Predictions of a model fitted to DFT (not simulated directly)

ML-r²SCAN gives rhombohedral Re$_3$NiLa$_2$(02-21) (R-3m) a specific surface energy of 1.5 J m⁻². ML-r2SCAN+rVV10 gives Pb3SnGe4S8 (R3m) (remark: without LO-TO splitting) a maximum zone-center phonon frequency (no LO-TO splitting) of 287 cm⁻¹. an ML model of a dielectric-dependent hybrid + spin-orbit coupling gives the BiAl0.5Sc0.5O3/BiGaO3 heterojunction, coherently strained to (001)-oriented BiAl0.5Sc0.5O3 (remark: this method failed a lab check) a barrier height for electrons going from BiAl$_{0.5}$Sc$_{0.5}$O$_3$ to BiGaO$_3$ of 0.1 eV. ML-r²SCAN gives Hf3GaC (C2/m) a formation energy from the elements of -0.7 eV per atom.